ML estimates (not simulated directly)

ML-r2SCAN meta-GGA predicts that tetragonal intermetallic TaNb14Mo (P4/mmm, tetragonal) has an E_f of -0.03 eV/atom. ML-r2SCAN meta-GGA predicts that monoclinic Ba2FeTaO6 (barium iron tantalate) (P21/m, monoclinic) has an E_f of -2.91 eV/atom.